Surrogate-model predictions

RhSi (110) deposited on Na (110) by ML-predicted r2SCAN+rVV10 -> work of interfacial separation 1.53 J/m²
TaB<sub>2</sub> (0001) deposited on BaMoO<sub>3</sub> (110) by ML-predicted r2SCAN+rVV10 -> work of interfacial separation 2.71 J/m²